{"compound": "tetragonal BaReOsB₂ (barium rhenium osmium boride)", "space_group": "I4̄m2", "method": "ML-DFT-r2SCAN", "ρλ [×10⁻¹⁶ Ω m²]": 17.8}
{"compound": "orthorhombic intermetallic Ba₃Al", "space_group": "Pnma", "method": "ML-DFT-r2SCAN", "ρλ [×10⁻¹⁶ Ω m²]": 127}
{"compound": "Ni3AuP8", "space_group": "R-3", "method": "ML-DFT-r2SCAN", "ρλ [×10⁻¹⁶ Ω m²]": 24.8}
{"compound": "tetragonal CrNi₁₂Si₃ (chromium nickel silicide)", "space_group": "P4/mmm", "method": "ML-DFT-r2SCAN", "ρλ [×10⁻¹⁶ Ω m²]": 23.6}
{"compound": "orthorhombic intermetallic Ba₃Ag₂In₉", "space_group": "Immm", "method": "ML-DFT-r2SCAN", "ρλ [×10⁻¹⁶ Ω m²]": 30.9}
{"compound": "orthorhombic intermetallic Sr₆Ca₉Pd₄Au₇", "space_group": "Fdd2", "method": "ML-DFT-r2SCAN", "ρλ [×10⁻¹⁶ Ω m²]": 33.5}
{"compound": "orthorhombic Zr₂SbPt₃Si₄", "space_group": "Imm2", "method": "ML-DFT-r2SCAN", "ρλ [×10⁻¹⁶ Ω m²]": 32.0}
{"compound": "SrCu6Zn5", "space_group": "Fddd", "method": "ML-DFT-r2SCAN", "ρλ [×10⁻¹⁶ Ω m²]": 14.2}
{"compound": "tetragonal SrIr₂AuSi (strontium iridium gold silicide)", "space_group": "P4/nmm", "method": "ML-DFT-r2SCAN", "ρλ [×10⁻¹⁶ Ω m²]": 19.9}
{"compound": "Sc6Ag3Au", "space_group": "R-3", "method": "ML-DFT-r2SCAN", "ρλ [×10⁻¹⁶ Ω m²]": 36.7}
{"compound": "orthorhombic Ca₂Ru₃Ir₂B₄ (calcium ruthenium iridium boride)", "space_group": "Fmmm", "method": "ML-DFT-r2SCAN", "ρλ [×10⁻¹⁶ Ω m²]": 16.5}
{"compound": "hexagonal Pr₁₂Re₅B₁₅ (praseodymium rhenium boride)", "space_group": "P6̄2m", "method": "ML-DFT-r2SCAN", "ρλ [×10⁻¹⁶ Ω m²]": 45.5}
{"compound": "cubic AsP", "space_group": "Fm3̄m", "method": "ML-DFT-r2SCAN", "ρλ [×10⁻¹⁶ Ω m²]": 9.3}
{"compound": "orthorhombic Ta₃O₄ (tantalum oxide)", "space_group": "Fmm2", "method": "ML-DFT-r2SCAN", "ρλ [×10⁻¹⁶ Ω m²]": 29.3}
{"compound": "trigonal Sr₃TlSb₂O₉", "space_group": "P3̄m1", "method": "ML-DFT-r2SCAN", "ρλ [×10⁻¹⁶ Ω m²]": 57.9}
{"compound": "Zr3PdAl3Ge2", "space_group": "P-62m", "method": "ML-DFT-r2SCAN", "ρλ [×10⁻¹⁶ Ω m²]": 22.5}
{"compound": "cubic intermetallic CaMgAu₄", "space_group": "F4̄3m", "method": "ML-DFT-r2SCAN", "ρλ [×10⁻¹⁶ Ω m²]": 12.8}
{"compound": "tetragonal intermetallic Y₃Ba₂Sc", "space_group": "P4/mmm", "method": "ML-DFT-r2SCAN", "ρλ [×10⁻¹⁶ Ω m²]": 36.0}
{"compound": "rhombohedral ZnZr₄Se₈ (zinc zirconium selenide)", "space_group": "R3̄m", "method": "ML-DFT-r2SCAN", "ρλ [×10⁻¹⁶ Ω m²]": 30.0}
{"compound": "Fe4AgGaC2", "space_group": "P-6m2", "method": "ML-DFT-r2SCAN", "ρλ [×10⁻¹⁶ Ω m²]": 30.1}
{"compound": "cubic intermetallic GdYb₃", "space_group": "Pm3̄m", "method": "ML-DFT-r2SCAN", "ρλ [×10⁻¹⁶ Ω m²]": 31.7}
{"compound": "tetragonal V₅NiSi₂ (vanadium nickel silicide)", "space_group": "P4̄m2", "method": "ML-DFT-r2SCAN", "ρλ [×10⁻¹⁶ Ω m²]": 15.7}
{"compound": "monoclinic intermetallic ZrMn₃", "space_group": "Cm", "method": "ML-DFT-r2SCAN", "ρλ [×10⁻¹⁶ Ω m²]": 42.0}
{"compound": "monoclinic intermetallic Ba₈MgAu₂", "space_group": "C2/m", "method": "ML-DFT-r2SCAN", "ρλ [×10⁻¹⁶ Ω m²]": 48.1}